All values below are estimates from a machine-learned model of what the named method would give, not calculations or measurements. Some random noise has been added.

Within surrogate HSE06, the binding energy of the complex (positive = bound) for neutral defects for a vanadium-for-Si substitution adjacent to a Hf-for-Ge substitution in zinc blende Si0.5Ge0.5 (alloy in an ordered configuration) comes to 1.6 eV.
In this work, the binding energy (> 0 is attractive) for neutral pair from neutral constituents for Hf on Si's site next to interstitial Ni in zinc-blende SiGe (F-43m, an ordered alloy) at the surrogate HSE06 level is about 0.81 eV.
Modelling the defect in silicon made by adding one vanadium atom in an interstitial position to a vacancy whose nearest neighbours include three Bi with surrogate HSE06, one finds that the interstitial trapping energy (energy before capture minus energy after, neutral charge states throughout) is 1.8 eV.
Surrogate HSE06 puts the pair binding energy (neutral pair from neutral constituents, positive if bound) for the calcium-yttrium pair (Ca<sub>Ge</sub>–Y<sub>Ge</sub>) in Ge at 2.4 eV.
For the trapping energy (energy released when the neutral cluster binds one more neutral interstitial) of the complex formed when one Li atom in an interstitial position joins a cluster of three Mg substituted next to a vacancy in diamond-cubic Ge (Fd-3m), surrogate HSE06 yields 1.24 eV.
When the V_Si–Mg_Ge center in zinc blende Si₀.₅Ge₀.₅ (chemically ordered alloy) is treated with surrogate HSE06, the binding energy (neutral pair from neutral constituents, isolated defects minus complex) is 2.7 eV.
Checked the surrogate HSE06 E_bind for neutral defects (positive if bound) for a defect pair of a F atom occupying a Si lattice site and the O interstitial in zinc-blende SiGe (an ordered alloy) and got 1.7 eV.
[surrogate HSE06] The capture energy (drop in energy on adding one neutral interstitial to the neutral cluster) for Cu at an interstitial site bound to the vacancy-centred NV cluster in diamond-cubic Ge (Fd-3m) is 3.6 eV.
Going by surrogate HSE06, the binding energy (positive if they attract) (between neutral defects) for vanadium on Si's site next to Zn on Si's site in diamond cubic Si (Fd-3m) should be about 1.5 eV.
The table lists the surrogate HSE06 complex binding energy for neutral defects (> 0 is attractive) for a defect pair of a Cr interstitial and a substitutional Ni atom in diamond cubic elemental silicon as 1.9 eV.
For an extra Mo atom between lattice sites added to the dopant-decorated vacancy SV in diamond cubic Si (Fd-3m), the trap binding energy (last interstitial only, all species neutral, positive if trapped) expected from surrogate HSE06 is about 2.9 eV.
We report the surrogate HSE06 binding energy (energy cost of separating the pair) for neutral defects for interstitial C next to interstitial S in zinc-blende SiGe (F-43m, an ordered alloy) as 1.8 eV.
The surrogate HSE06 prediction for the vacancy-dopant cluster binding energy (amount by which the neutral cluster lies below all its isolated neutral parts) of the vacancy-centred MgZn3V cluster in Si-I is 6.7 eV.
Surrogate HSE06 puts the pairing energy (neutral defects, positive means attraction) for the F–Ni complex (F_i–Ni_i) in zinc-blende GeSi (an ordered alloy) at about 0.6 eV.
Density functional theory with surrogate HSE06 puts the incremental interstitial binding energy for the complex formed when an interstitial Sc atom joins a single Mg4V defect in Si (remark: all defects neutral) at 2.82 eV.
For the vacancy-centred GaS2V cluster in diamond-cubic Ge (Fd-3m), the total binding energy (energy released on assembling the neutral cluster from isolated neutral defects) expected from surrogate HSE06 is 5.0 eV.
